hexagonal Mn5Si3B in P6_3/mcm, #193 was studied in ML-r2SCAN meta-GGA, where its bulk modulus K equals 173 GPa.

Within ML-r²SCAN+U+rVV10, triclinic Ta2VCl12 in P-1, #2 is found to have a bulk modulus K of 16.2 GPa.

rhombohedral Ca2TiSnO6 in R3, #146 was studied in ML-r2SCAN meta-GGA, where its bulk modulus K equals 155 GPa.

orthorhombic Sc4TaN5 in Immm, #71 was studied in ML-GGA-PBEsol, where its bulk modulus K equals 245 GPa.

monoclinic AgCdGaTe3 in Cm, #8 was studied in ML-r²SCAN+rVV10, where its bulk modulus K equals 45.6 GPa.

rhombohedral SrCa2Zn2Cu7Pd in R32, #155 was studied in ML-r2SCAN meta-GGA, where its bulk modulus K equals 75 GPa.

orthorhombic SrMnF4 in Cmcm, #63 was studied in ML-r²SCAN+U, where its bulk modulus K equals 62 GPa.

Within ML-r²SCAN+rVV10, Zr3SnO8 in Fmm2 is found to have a bulk modulus K of 198 GPa.

cubic CsWO3 in Pm-3m, #221 was studied in ML-GGA-PBEsol, where its bulk modulus K equals 204 GPa.

Within ML-r²SCAN+D4, orthorhombic Li3In3SiHg4S12 in Pnma, #62 is found to have a bulk modulus K of 39.1 GPa.

Within ML-r2SCAN meta-GGA, monoclinic AgSi23O48 in C2/c, #15 is found to have a bulk modulus K of 45.5 GPa.

Within ML-r2SCAN meta-GGA, tetragonal Sc4MnReH12 in P4mm, #99 is found to have a bulk modulus K of 105 GPa.

Within ML-r2SCAN meta-GGA, rhombohedral NaNb3Fe2B12 in R-3m, #166 is found to have a bulk modulus K of 224 GPa.

monoclinic LaMg3Si2 in C2/m, #12 was studied in ML-r2SCAN meta-GGA, where its bulk modulus K equals 61 GPa.

Within ML-r2SCAN meta-GGA, Mo6GaGe in Pm-3 is found to have a bulk modulus K of 250 GPa.

Within ML-r2SCAN meta-GGA, Y4NiZn5 in P63mc is found to have a bulk modulus K of 73 GPa.